Surrogate-model predictions

| crystal | space group | case | functional | remark | result |
|---|---|---|---|---|---|
| α-quartz SiO2 | P3221 | B on Si's site next to interstitial Cu | ML-predicted HSE06 | shallow levels aren't counted | charge-state transition level (0/-2) referenced to the VBM 6.86 eV |
| MgO | - | pair made of Mg-site Ti and an interstitial Cl atom | surrogate HSE06 | - | E_bind (energy released on pairing) for neutral defects 1.82 eV |
| AlAs | - | diffusion of the Se_As-Va_As complex, q = +2 | ML-predicted r2SCAN | - | migration barrier 2.55 eV |
| diamond (C) | - | pair made of B at a substitutional site and an interstitial Co atom | ML-predicted HSE06 | - | E_bind (energy released on pairing) for neutral defects 5.42 eV |